PbGaF7 (space group C2/m, #12) by ML-r2SCAN+rVV10 → estimated band gap 2.6 eV
CsTl5Br6 (space group C2/m) by ML-r2SCAN+rVV10 → estimated band gap 2.9 eV